| Crystal | Space group | Functional | Binding energy per atom relative to free atoms (SOC included) [eV/atom] |
|---|---|---|---|
| intermetallic VNi5Pt4 | C2/m | ML-DFT (r2SCAN) | 5.03 |
| intermetallic HfOsIrPt | Pmmm | ML-DFT (r2SCAN) | 7.01 |
| NiCoTe2 | Ibam | ML-r2SCAN+rVV10 | 3.60 |
| lithium silver osmium sulfide (Li2Ag3OsS6) | C2/m | ML-DFT (r2SCAN) | 3.52 |
| Ca5InIr6W31Zr | Immm | ML-DFT (r2SCAN) | 6.77 |
| Sr2MnAg4Sb3 | P-4m2 | ML-DFT (r2SCAN) | 3.12 |
| Y12FeCu3Pd8 | P21/m | ML-DFT (r2SCAN) | 4.71 |
| hafnium osmium carbide (HfOs3C) | Pm-3m | ML-DFT (r2SCAN) | 7.37 |
| calcium nickel iron germanide (Ca2NiFeGe2) | Ibam | ML-DFT (r2SCAN) | 3.98 |
| intermetallic Hf3ZrRh2 | P4/mmm | ML-DFT (r2SCAN) | 6.34 |
| Cl3IMg2 | P-3m1 | ML-r2SCAN+rVV10 | 3.39 |
| Zr2NiPt9 | P4/mmm | ML-DFT (r2SCAN) | 5.92 |
| copper zinc germanide (Cu2ZnGe) | P4mm | ML-DFT (r2SCAN) | 3.20 |
| intermetallic Cs8Sc2Pa | Immm | ML-r2SCAN+rVV10 | 1.93 |
| AlAu5BaSc2Y | R-3m | ML-DFT (r2SCAN) | 4.37 |
| AsBi2PPd2Sc4 | C2/c | ML-r2SCAN+rVV10 | 4.64 |
| TlCsIrF6 | C2 | ML-DFT (r2SCAN) | 3.67 |
| InPtZn | Imma | ML-DFT (r2SCAN) | 3.39 |
| AgSSn3Te5Tl | I-4 | ML-r2SCAN+rVV10 | 2.83 |
| intermetallic Co2Ir3 | R-3m | ML-DFT (r2SCAN) | 5.67 |
| Ga2Pt16Sn4Te | Pc | ML-DFT (r2SCAN) | 4.83 |
| Ac4SiTe2S | P2/m | ML-r2SCAN+rVV10 | 5.13 |
| Na2BeSiTe4 | I-4 | ML-r2SCAN+rVV10 | 3.04 |
| strontium thallium indium selenide (Sr15Tl9In4Se6) | Immm | ML-r2SCAN+rVV10 | 3.21 |
| PbTiSiO6 | P-31c | ML-DFT (r2SCAN) | 5.46 |
| Ni2Pt3SnSr4Zr4 | Pmm2 | ML-DFT (r2SCAN) | 4.73 |
| intermetallic MnCo3 | R-3m | ML-DFT (r2SCAN) | 4.38 |
| Sr2SiSn4As2Au | R-3 | ML-DFT (r2SCAN) | 3.41 |
| CsO6Te2 | Fd-3m | ML-DFT (r2SCAN) | 3.70 |
| beryllium cadmium zinc phosphide (BeCdZn2P4) | P2_1 | ML-DFT (r2SCAN) | 2.92 |
| KSnCl2F | P21/m | ML-r2SCAN+rVV10 | 3.57 |
| francium tin oxide (Fr2Sn2O3) | R-3m | ML-DFT (r2SCAN) | 3.78 |